However they are worded, all statements below give machine-learned estimates of the named method's results, not calculations or measurements. Some random noise has been added.

When an extra Ru atom between lattice sites and H on the O sublattice in adjacent positions in the quartz-type GeO2 lattice is treated with estimated HSE06, the neutral binding energy (referenced to the two isolated neutral defects, positive if pairing is favoured) is 3.4 eV.
Note on a single Ga atom replacing Ti and a single N interstitial side by side in tetragonal SrTiO3 (remark: all defects neutral): pair binding energy with estimated HSE06 is about 0.9 eV.
Estimated HSE06 | an added Co atom on top of the layer paired with an extra Nb atom on the monolayer at nearest-neighbour distance in monolayer MoSe2 | defect-pair binding energy (all species neutral, positive for attraction) | about 2.7 eV
For a system consisting of the 1NN complex of substitutional Ca on the Zn site with Se occupying one O site in wurtzite ZnO, the estimated HSE06 defect-pair binding energy (all species neutral, positive for attraction) is about -0.1 eV.
In the case of an extra Mo atom between lattice sites immediately neighbouring one Si atom in place of a host Al atom in α-Al2O3 (remark: all defects neutral), the binding energy from estimated HSE06 is 0.6 eV.
Note that the estimated HSE06 pair binding energy (neutral charge states, negative if unbound) for the 1NN complex of an interstitial vanadium atom with the Al_i defect in rutile TiO2 is about -0.7 eV.
Going by estimated HSE06, the neutral-state binding energy for an interstitial Na atom and one Al atom in place of a host Zr atom side by side in ZrSiO4 (I41/amd) should be about 6.2 eV.
The short answer is that the estimated HSE06 neutral-state binding energy for an interstitial Zn atom as a nearest neighbour of the Hf_Ga substitutional defect in zinc-blende GaP is 0.3 eV.
With estimated HSE06, the pairing energy (isolated neutral defects minus neutral pair, positive if bound) for substitutional Hf on the In site immediately neighbouring Cu at an interstitial site in In2O3 (Ia-3) is -0.3 eV.
Checked the estimated HSE06 pairwise binding energy for the nearest-neighbour pair of the F interstitial and substitutional Na on the Ga site in In0.5Ga0.5As, with In and Ga in alternate (001) planes (the real alloy is mostly random) (remark: all defects neutral) and got about 0.9 eV.
For the neutral-pair binding energy (positive when the pair is more stable than its separate neutral parts) of one Mn atom in place of a host W atom with the B_i defect as its nearest neighbour in WSe2 (P63/mmc), estimated HSE06 yields 2.37 eV.
According to estimated HSE06, the complex binding energy (sum of the two neutral formation energies minus that of the neutral pair) for a single H interstitial adjacent to the W_i defect in CdTe equals about 2.29 eV.
The estimated HSE06 defect-pair binding energy (all species neutral, positive for attraction) for a complex of Sb on the S sublattice and an extra Hf atom on the monolayer at nearest-neighbour separation in monolayer MoS2 is 0.23 eV.
Estimated HSE06 | a single N interstitial as a nearest neighbour of an extra Ta atom between lattice sites in SiC (P63mc) | pair stabilization energy (energy saved by combining two neutral defects into a neutral complex) | about 3.6 eV
In this work, the defect binding energy (pair and separate parts all uncharged, positive means bound) for tetragonal SrTiO3 containing Be on the Sr sublattice and a single C atom replacing O as nearest neighbours at the estimated HSE06 level is about 0.33 eV.
